# A fitted model's guesses for known or invented materials

ML-r²SCAN run on (110)-oriented orthorhombic lanthana surface in Pccn finished: predicted surface band gap = 3.01 eV
ML-r²SCAN run on (023)-oriented orthorhombic MgZr₂O₅ surface in Cmcm finished: predicted surface band gap = 4.37 eV
ML-r²SCAN run on (010)-oriented orthorhombic BaMg₂Si₂O₇ surface in Imm2 finished: predicted surface band gap = 4.11 eV
ML-r2SCAN+U run on (111)-oriented monoclinic Al₃(PO₄)₂ surface in P2₁/c finished: predicted surface band gap = 3.28 eV
ML-r²SCAN run on Ga3AlN4 in P-43m, (110) surface finished: predicted surface band gap = 2.39 eV
ML-r2SCAN+rVV10 run on (001)-oriented triclinic Na₂SnTe₃ surface in P-1 finished: predicted surface band gap = 1.12 eV
ML-r2SCAN+rVV10 run on (110)-oriented orthorhombic MgBe₂CdHg₂Te₆ surface in Cmc2₁ finished: predicted surface band gap = 1.44 eV
ML-r²SCAN run on (1-10)-oriented triclinic MnZn₇Cu₁₆O₁₆ surface in P1 finished: predicted surface band gap = 0.29 eV
ML-r2SCAN+U run on (001)-oriented monoclinic La₂MnAlO₆ surface in P2₁/c finished: predicted surface band gap = 1.03 eV
ML-r²SCAN run on (0001)-oriented trigonal BaAl₂Ge₂O₈ surface in P-3 finished: predicted surface band gap = 4.40 eV
ML-r²SCAN run on (01-12)-oriented rhombohedral Ba₃Ga₄O₉ surface in R32 finished: predicted surface band gap = 3.17 eV
ML-r2SCAN+rVV10 run on Cs2Ta3O5Cl7 in C2/c, (100) surface finished: predicted surface band gap = 3.40 eV